ML estimates for known or invented materials

Calculations on Be(0001) on Si3N4(10−10) (α-silicon nitride structure) with ML-r2SCAN+rVV10 yield an interfacial distance of 1.9 Å.

Calculations on Rb3NbS4 in I-43m with ML-r2SCAN+rVV10 and r2SCAN yield an Eb (hole polaron) of 108 meV.

Calculations on the (010) surface of Mg2YO2(NbO4) in Cmc21 (from the bulk band edges) with ML-DFT-HSE06 yield an EA of 2.9 eV.

Calculations on SnAu2F8 in P-1 with ML-r2SCAN+rVV10 shifted to the HSE06 gap yield an optical absorption coefficient for vertical transitions at a wavelength of 589 nm of 0 per μm.

With ML-DFT-r2SCAN, we obtain for Ti4RuAg in C2 a C44 of 68 GPa.

Calculations on I-42d SiO2(110) on R-3 CaSnF6(01-12) with ML-r2SCAN+rVV10 yield a potential step due to the interface dipole of 1.8 eV.

Calculations on Li3Th(PO4)(P2O7) in P-1 with ML-DFT-HSE06 yield an estimated minimum vertical band gap in the presence of SOC of 7.1 eV.

With ML-DFT-r2SCAN, we obtain for La2IrMgZn4 in Amm2 an imaginary part of the dielectric constant due to interband transitions at 1.25 eV of 26.

With ML-DFT-r2SCAN, we obtain for Cs3CaTi5S10 in P63/mmc a B/G of 1.6.

Calculations on AlSnSb in R-3m with ML-r2SCAN+rVV10 yield an imaginary part of the dielectric constant due to interband transitions at 1.25 eV of 7.

With ML-DFT-r2SCAN, we obtain for Sc8NiCu2 in Pmmm a C11 of 120 GPa.

Calculations on Sc2Mg3Ir3 in Pm with ML-DFT-r2SCAN yield an imaginary part of the dielectric constant due to interband transitions at 5 eV of 9.

Calculations on C8H12N2O4W2Zn in P21 with ML-r2SCAN+rVV10 yield an E_coh per atom of 4.9 eV per atom.

With ML-r2SCAN+U, we obtain for KGa(CO3)F in P-6c2 a maximum ωLO(Γ) of 1565 cm-1.

Calculations on NaCuTe2 in P21/c with ML-r2SCAN shifted to the HSE06 gap yield an index of refraction n for 589 nm light of 3.2.

With ML-DFT-r2SCAN, we obtain for Cs2Y2O(OH)6 in Aea2 a DOS effective mass md* of the conduction band of 0.5 m_e.